# A fitted model's guesses for real and hypothetical materials

We ran ML-r²SCAN on V3CrPd6Pt in #39 and found that its reflectance at a wavelength of 633 nm is 59.9 %.
When ScMgPt2Ga2 in #164 is calculated with ML-r²SCAN, the reflectance at a wavelength of 633 nm is 55.5 %.
We ran ML-r²SCAN on Ba3Au2Pd4 in #12 and found that its reflectance at a wavelength of 633 nm is 42.4 %.
We ran ML-r²SCAN on Rh3Pt2Ag in #123 and found that its reflectance at a wavelength of 633 nm is 77.2 %.
When SrAu3Zn4 in #123 is calculated with ML-r²SCAN, the reflectance at a wavelength of 633 nm is 76.6 %.
We ran ML-r²SCAN on Sc2Pt3 in #43 and found that its reflectance at a wavelength of 633 nm is 54.5 %.
When SrCu5Rh7 in #44 is calculated with ML-r²SCAN, the reflectance at a wavelength of 633 nm is 67.2 %.
When BaPt2Al in P63/mmc is calculated with ML-r²SCAN, the reflectance at a wavelength of 633 nm is 55.3 %.
When BaTbGa2O8 in #164 is calculated with ML-r²SCAN, the reflectance at a wavelength of 633 nm is 5.1 %.
We ran ML-r²SCAN on Y2Bi2Al in #127 and found that its reflectance at a wavelength of 633 nm is 50.7 %.
When Li4CuGa3 in #160 is calculated with ML-r²SCAN, the reflectance at a wavelength of 633 nm is 58.2 %.
When InCo6Ge3Ir2Pt12 in #123 is calculated with ML-r²SCAN, the reflectance at a wavelength of 633 nm is 61.1 %.
We ran ML-r²SCAN on VMg4 in #229 and found that its reflectance at a wavelength of 633 nm is 60.6 %.
We ran ML-r²SCAN on Sc6AlAs2Se3 in #12 and found that its reflectance at a wavelength of 633 nm is 38.3 %.
When BaNi3Se4 in #191 is calculated with ML-r²SCAN, the reflectance at a wavelength of 633 nm is 44.9 %.
When Ca4AlIn6Au3 in #123 is calculated with ML-r²SCAN, the reflectance at a wavelength of 633 nm is 68.9 %.